Approximate values: calculated results with some random noise added.

Density functional theory with approximate DFT-HSE06 puts the E(dopant in AlN) − E(dopant in GaN) for As replacing N at the interface between AlN and the GaN(0001) substrate (incorporated dose: 2.85x10^14 at/cm2) at 1.25 eV.
The impurity energy at the interface relative to the Ge interior obtained with approximate DFT-HSE06 for sulfur occupying Ge or Si lattice sites at the interface of germanium on (001)-oriented silicon (incorporated dose: 1.69x10^14 at/cm2) is -0.05 eV.
What does approximate HSE06+SOC give for the VBO (GaAs relative to Ge0.9375Sn0.0625) of GaAs/GeSn (Sn content 6.25%) on GaAs(110)? about -0.80 eV.
Approximate DFT-r2SCAN predicts the ideal work of separation with unrelaxed surfaces for crystalline ZrAlN2 on amorphous Al2O3 (remark: a learned potential made the glass) to be about 2.51 J m-2.
Next is Ga in place of Ge or Si at the interface of Si on Si0.75Ge0.25(001) (1.66×10¹⁴ per cm²) (remark: the alloy is an ordered stand-in), where approximate DFT-r2SCAN puts the partition energy ΔE (in Si − in Si0.75Ge0.25) at about 0.24 eV.
At the approximate DFT-HSE06 level, the metastable (0/-1) level relative to the valence band maximum for a cadmium–vacancy defect pair (Cd(Ga)–v(Ga)) in wurtzite gallium nitride (remark: Cd_Ga–v_Ga(0) can rearrange into a lower defect; the host may rearrange around Cd_Ga–v_Ga(0); Cd_Ga–v_Ga can rearrange into a lower defect) is 2.12 eV.
Approximate DFT-HSE06 impurity energy at the interface relative to the Si interior for As_Ge or As_Si at the interface between Si and the Si0.75Ge0.25(001) substrate (incorporated dose: 1.66x10^14 at/cm2) (remark: the alloy is an ordered stand-in): about -0.03 eV.
The entry for a tungsten–oxygen defect pair (W(Hf)–O(i)) in monoclinic HZO (HfZrO4) (No. 7, atomically ordered alloy) (remark: W_Hf–O_i(-5) may not be converged; some electrons of W_Hf–O_i(-5) may be the host's own; some electrons of W_Hf(-3) may be the host's own) records the approximate PBE0 pair binding energy for (W(Hf)–O(i))^{-5} from W(Hf)^{-3} + O(i)^{-2} (energy released on pairing) as about 0.19 eV.
The approximate HSE06+SOC CBO (In0.8125Al0.1875As relative to InAs0.5625P0.4375) for InAsP (P content 43.75%)/InAlAs (In content 81.25%) on In0.875Ga0.125As(001) is about -0.2 eV.
In approximate DFT-r2SCAN, the impurity energy at the interface relative to the Si interior associated with selenium occupying the silicon site at the interface of GaP grown on (001)-oriented silicon (incorporated dose: 1.69x10^14 at/cm2) is -0.16 eV.
Checked the approximate r²SCAN+rVV10 W_sep for a Sb(0001) coating on fluorite-structured NiSi2(110) and got about 0.94 J m-2.
Density functional theory with approximate DFT-r2SCAN puts the interface segregation energy with respect to a bulk-like site in AlAs for Mg replacing Al or Ga at the interface of AlAs grown on GaAs(001) (incorporated dose: 0.78x10^14 at/cm2) at about -0.10 eV.
The value we adopt for the approximate r²SCAN+rVV10 W_sep of a CuZn(110) coating on Ru-ended caesium chloride-structured RuSi(111) is 2.7 J m-2.
The entry for Sb replacing As at the interface between Al0.5Ga0.5As and the GaAs(001) substrate (incorporated dose: 1.56x10^14 at/cm2) records the approximate DFT-HSE06 shift of the VBO and CBO (Al0.5Ga0.5As − GaAs) as about 0.00 eV.
Using approximate PBE0, we find that the (0/-1) level relative to the valence band maximum for a calcium–fluorine defect pair (Ca(Y)–F(O)) in cubic yttrium oxide (No. 206) (remark: a level of Ca_Y–F_O(-1) may be missing) is 6.21 eV.
For the CBO (In0.5Al0.0625Ga0.4375P relative to In0.3125Al0.6875P) for In0.3125Al0.6875P/In0.5Al0.0625Ga0.4375P on GaP0.625Sb0.375(001), the approximate HSE06+SOC value is about 0.40 eV.
The approximate DFT-HSE06 metastable (-1/-2) level's depth below the conduction band minimum for a phosphorus–phosphorus defect pair (P(Te)–P(Te)) in cubic cadmium telluride is 0.30 eV.
For the metastable (-2/-3) level relative to the valence band maximum for a barium–copper defect pair (Ba(Hf)–Cu(i)) in monoclinic hafnium oxide (No. 14), the approximate DFT-HSE06 value is about 4.63 eV.
